Machine-learning estimates for real and hypothetical materials (not first-principles results)

With ML-DFT-r2SCAN, we obtain for Y4Na2O (#139) an estimated band gap of 0.00 eV. Calculations on melt-quenched amorphous Si0.56Mg0.44O0.95N0.41 with ML-r2SCAN+rVV10 (remark: a learned potential made the glass) yield a density of 2.85 g cm⁻³.